Machine-learning estimates, not calculations

The first-neighbour pair formed by Ga occupying one Si site and the Ca_Si substitutional defect in α-quartz SiO2 in P3221 was studied in estimated HSE06 (remark: shallow levels aren't counted), where its +1/0 charge-state transition energy above the VBM equals 0.99 eV.
The C_O-Ti_Ge complex in alpha-quartz GeO2 was studied in ML-estimated HSE06 (remark: shallow levels aren't counted), where its transition level below conduction band (+5/+4) equals 5.27 eV.
The nearest-neighbour pair of the O_i defect and a vacant Ga site in crystalline InGaZnO4, with Ga and Zn ordered in rows was studied in ML-predicted HSE06, where its binding energy of the +2 complex equals 2.69 eV.
A nearest-neighbor pair of Te substituting for Si and N at a C site in 4H-SiC was studied in ML-predicted HSE06 (remark: shallow levels aren't counted), where its +1/0 charge-state transition energy above the VBM equals 2.89 eV.
The Cl_O-Na_i pair in rock-salt MgO was studied in estimated HSE06, where its binding energy, neutral complex from neutral partners equals -0.07 eV.
Within ML-HSE06, a nearest-neighbor pair of oxygen in place of one sulfur atom and fluorine substituting for sulfur in zinc-blende ZnS is found to have a binding energy of the neutral pair of 0.33 eV.
Within estimated HSE06, Sc on C's site next to interstitial H in diamond (remark: shallow levels aren't counted) is found to have a (-1/-2) level measured from the valence band maximum of 5.02 eV.
N in place of one O atom paired with Te at an O site in beta-Ga2O3 in C2/m was studied in estimated HSE06, where its binding energy (positive if they attract) (Fermi level at the host's own trapped hole's level) equals -2.01 eV.
Selenium at an oxygen site beside a C_O substitution in hafnon, HfSiO4 was studied in ML-HSE06 (remark: shallow levels aren't counted), where its transition level below conduction band (+6/+4) equals 5.53 eV.
An interstitial Cr atom with Al substituting for Ti as its nearest neighbour in tetragonal SrTiO3 was studied in ML-HSE06 (remark: shallow levels aren't counted), where its thermodynamic charge transition level (+3/+2) from the valence band equals 0.46 eV.
Within estimated HSE06, C substituting for Ge next to a Te atom occupying a Ge site in alpha-Ge is found to have a Fermi-level-dependent binding energy at mid-gap of -0.21 eV.
Nb at a W site beside Ca substituting for W in bulk 2H-WS2 was studied in ML-estimated HSE06, where its binding energy (positive if they attract) (between neutral defects) equals 0.45 eV.